Estimated by a model fitted to DFT

At the ML-estimated HSE06 level, a vacant N site paired with a single Ba atom replacing B at nearest-neighbour distance in bulk hexagonal BN shows a binding energy (positive if they attract) (Fermi level at the valence band's top) of 3.25 eV. At the surrogate HSE06 level, interstitial Cl next to interstitial Fe in diamond cubic Si (Fd-3m) (remark: shallow levels aren't counted) shows a transition level above valence band (+2/+1) of 0.14 eV. At the estimated HSE06 level, the Ag_C-O_Si complex in 4H-SiC shows a charge-conserving binding energy for Ag_C(0) + O_Si(+1) → Ag_C–O_Si(+1) of 3.6 eV. At the estimated HSE06 level, interstitial F next to interstitial N in bixbyite In2O3 shows a binding energy for all-neutral constituents of 1.84 eV. According to ML-predicted HSE06, interstitially diffusing Ta carrying total charge +5 in rutile TiO2 has a diffusion barrier of 1.36 eV. According to ML-estimated HSE06, a vacancy on the O site paired with a Cr interstitial in monoclinic HfO2 has a binding energy for v_O(+2) + Cr_i(+1) → v_O–Cr_i(+3) of 0.26 eV. According to ML-estimated r2SCAN, the interstitial N atom carrying total charge -1 in SnO2 (rutile) has a migration barrier of 1.59 eV. According to ML-predicted HSE06, the nearest-neighbour configuration of Sn occupying one Ga site and an extra N atom between lattice sites in beta-Ga2O3 (C2/m) has a neutral complex dissociation energy of 1.9 eV. At the ML-estimated HSE06 level, Ga on Si's site next to interstitial N in HfSiO4 (I41/amd) (remark: shallow levels aren't counted) shows a transition level below conduction band (0/-1) of 3.97 eV. At the ML-estimated r2SCAN level, Zr_i(0) in SiO2 (P3221) (α-quartz) shows a kinetic barrier to long-range diffusion of 0.78 eV. According to ML-estimated HSE06, a nearest-neighbor pair of an extra, interstitial lithium atom and a tantalum atom occupying a gallium site in zinc-blende GaAs has a charge-neutral pair binding energy of 0.19 eV. At the ML-predicted r2SCAN level, Li_int in charge state +1 in InGaAs2 (P-4m2) (ordered zinc-blende) shows a diffusion barrier of 0.47 eV.